Surrogate-model predictions

ML-r2SCAN+rVV10 gives Co2MnAl(100) (Fm-3m) grown on YMg(110) (Pm-3m) a work per unit area to separate the interface into two free surfaces of 3.21 J/m².
ML-r2SCAN+rVV10 gives PrMg2(111) (Fd-3m) grown on SrMg(111) (Pm-3m) a work per unit area to separate the interface into two free surfaces of 1.61 J/m².
ML-r2SCAN+rVV10 predicts that TiGa3(001) (I4/mmm) grown on K3AuO(110) (Pm-3m) (remark: this method failed a lab check: work of separation) has a work per unit area to separate the interface into two free surfaces of 0.45 J/m².
ML-r2SCAN+rVV10 predicts that Be(0001) (P63/mmc) grown on Al2O3(11-23) (R-3c) (remark: this method failed a lab check: work of separation) has a work per unit area to separate the interface into two free surfaces of 1.46 J/m².
ML-r2SCAN+rVV10 predicts that HfB2(10-11) (P6/mmm) grown on PtSn2(111) (Fm-3m) has a work per unit area to separate the interface into two free surfaces of 1.84 J/m².
ML-r2SCAN+rVV10 gives GdAlO3(001) (Pnma) grown on ZrO2(100) (P42/nmc) a work per unit area to separate the interface into two free surfaces of 2.29 J/m².
ML-r2SCAN+rVV10 gives P-6m2 MoP(0001) on Fm-3m Co2FeAl(100) a work per unit area to separate the interface into two free surfaces of 5.16 J/m².
ML-r2SCAN+rVV10 gives CuAu(101) on VSi2(11−21) (C40 structure) (remark: this method has passed no lab check, and failed one on pairs that react) a reversible work per unit area to separate the interface into two free surfaces of 2.57 J/m².
ML-r2SCAN+rVV10 predicts that Pd4Se(001) (P-421c) grown on InF3(10-14) (R-3c) (remark: this method failed a lab check: work of separation) has a work per unit area to separate the interface into two free surfaces of 1.11 J/m².
ML-r2SCAN+rVV10 predicts that PtSn2(110) (Fm-3m) grown on Nb3Sn(110) (Pm-3n) has a work per unit area to separate the interface into two free surfaces of 3.02 J/m².
ML-r2SCAN+rVV10 gives P63/mmc Hf3Al3C5(0001) on P63/m Nb3Se4(11-20) a work per unit area to separate the interface into two free surfaces of 1.39 J/m².
ML-r2SCAN+rVV10 gives Co(0001) on top of Mo2N(100) (remark: this method has passed no lab check, and failed one on pairs that react) a reversible work per unit area to separate the interface into two free surfaces of 3.74 J/m².
ML-r2SCAN+rVV10 predicts that Si(110) (Fd-3m) grown on MgTiO3(01-12) (R-3) has a work per unit area to separate the interface into two free surfaces of 1.58 J/m².
ML-r2SCAN+rVV10 predicts that HoTe(100) (Fm-3m) grown on IrSi(101) (Pnma) has a work per unit area to separate the interface into two free surfaces of 1.91 J/m².
ML-r2SCAN+rVV10 predicts that Cu2GeS3(010) (Cc) grown on RbSmO2(0001) (R-3m) has a work per unit area to separate the interface into two free surfaces of 0.46 J/m².
ML-r2SCAN+rVV10 gives Pna21 CdP2(110) on Fm-3m Na2Te(110) a work per unit area to separate the interface into two free surfaces of 0.66 J/m².
ML-r2SCAN+rVV10 gives Ni(001) on top of CaMoO4(001) (remark: this method failed a lab check: a work of adhesion's change between two substrates) a reversible work per unit area to separate the interface into two free surfaces of 1.31 J/m².
ML-r2SCAN+rVV10 predicts that GaN(111)A (F-43m) grown on MoS2(0001) (P63/mmc) has a work per unit area to separate the interface into two free surfaces of 0.66 J/m².
ML-r2SCAN+rVV10 gives AgMg(110) on top of α-cristobalite-structured SiO2(101) (remark: this method failed a lab check: a work of adhesion's change between two substrates) a reversible work per unit area to separate the interface into two free surfaces of 0.28 J/m².
ML-r2SCAN+rVV10 gives Bi2Al4O9(010) (Pbam) grown on NaMgF3(001) (Pnma) a work per unit area to separate the interface into two free surfaces of 0.32 J/m².
ML-r2SCAN+rVV10 gives P-3m1 Ba5Ta4O15(0001) on I-42d SiO2(101) a work per unit area to separate the interface into two free surfaces of 0.34 J/m².
ML-r2SCAN+rVV10 gives I4/mmm ZrH2(101) on P63/mmc Ti(10-11) a work per unit area to separate the interface into two free surfaces of 3.21 J/m².
ML-r2SCAN+rVV10 predicts that TaO2(100) (P42/mnm) grown on AlF3(0001) (R-3c) (remark: this method failed a lab check: work of separation) has a work per unit area to separate the interface into two free surfaces of 1.76 J/m².
ML-r2SCAN+rVV10 predicts that HfSi(001) (Pnma) grown on LaCd(110) (Pm-3m) has a work per unit area to separate the interface into two free surfaces of 2.16 J/m².
ML-r2SCAN+rVV10 gives MgAg(110) (Pm-3m) grown on KInTe2(100) (I4/mcm) (remark: this method failed a lab check: work of separation) a work per unit area to separate the interface into two free surfaces of 0.67 J/m².
ML-r2SCAN+rVV10 predicts that Be(0001) on top of NiSi2(111) (remark: this method has passed no lab check, and failed one on pairs that react) has a reversible work per unit area to separate the interface into two free surfaces of 2.1 J/m².
ML-r2SCAN+rVV10 gives LaN(100) (Fm-3m) grown on HfO2(100) (P42/nmc) a work per unit area to separate the interface into two free surfaces of 1.13 J/m².
ML-r2SCAN+rVV10 gives PtSi(011) (Pnma) grown on TiSb2(101) (I4/mcm) a work per unit area to separate the interface into two free surfaces of 1.65 J/m².
ML-r2SCAN+rVV10 gives SrPd5(10-10) (P6/mmm) grown on BaMoO4(001) (I41/a) (remark: this method failed a lab check: work of separation) a work per unit area to separate the interface into two free surfaces of 0.89 J/m².
ML-r2SCAN+rVV10 predicts that LaMg3(110) (Fm-3m) grown on RbH(110) (Fm-3m) (remark: this method failed a lab check: work of separation) has a work per unit area to separate the interface into two free surfaces of 0.66 J/m².
ML-r2SCAN+rVV10 gives P21/c Pd7Se2(001) on Cmcm Pd3Te2(010) a work per unit area to separate the interface into two free surfaces of 2.23 J/m².
ML-r2SCAN+rVV10 gives Mo2C(010) (Pbcn) grown on Ca2Si(001) (Pnma) (remark: this method failed a lab check: work of separation) a work per unit area to separate the interface into two free surfaces of 2.46 J/m².